Crystal & Space group & Theory & Fermi velocity vF (rms) [×10⁵ m/s] \\
\hline
LaTi2RhP4 & #63 & ML-r2SCAN meta-GGA & 3.26 \\
LaYAl16ZnCuNi2 & #123 & ML-r2SCAN meta-GGA & 6.63 \\
Sn14AlSi & #38 & ML-r2SCAN meta-GGA & 7.22 \\
ZrRh5As & #123 & ML-r2SCAN meta-GGA & 4.63 \\
Sc5Ga2Cu4Se5S2 & #38 & ML-r2SCAN+rVV10 & 4.35 \\
Sr2Ti5O9 & #6 & ML-r2SCAN meta-GGA & 2.81 \\
ScPtB2 & Pnma & ML-r2SCAN meta-GGA & 3.74 \\
Sr2Rh4Ga3As & #115 & ML-r2SCAN meta-GGA & 4.73 \\
Th9Co6Si10N5 & #71 & ML-r2SCAN+rVV10 & 2.42 \\
PdPtPb4 & #127 & ML-r2SCAN meta-GGA & 7.32 \\
Ag4BiF10 & Immm & ML-r2SCAN meta-GGA & 1.55 \\
La4Rh3 & C2/m & ML-r2SCAN meta-GGA & 4.09 \\
PaBN & #63 & ML-r2SCAN meta-GGA & 3.22 \\
Sc2SnTe5 & #140 & ML-r2SCAN+rVV10 & 3.88 \\
Hf6CN2 & #162 & ML-r2SCAN meta-GGA & 2.98 \\
Sr2Pd4GeBi3 & #115 & ML-r2SCAN meta-GGA & 5.90 \\
YMg5CrGePt6 & #38 & ML-r2SCAN meta-GGA & 4.37 \\
TbCoNi2 & #2 & ML-r2SCAN meta-GGA & 2.47 \\
In2CuGe6 & C2/m & ML-r2SCAN meta-GGA & 6.88 \\
BaCaIn10As4 & #71 & ML-r2SCAN meta-GGA & 6.10 \\
Sc11TiZn8Ga4 & Cmmm & ML-r2SCAN meta-GGA & 2.45 \\
Ti2CuSi2 & C2/m & ML-r2SCAN meta-GGA & 3.00 \\
Nb13PdRuPt5 & #139 & ML-r2SCAN meta-GGA & 2.85 \\
Mg5Zn12Al2 & #12 & ML-r2SCAN meta-GGA & 8.3 \\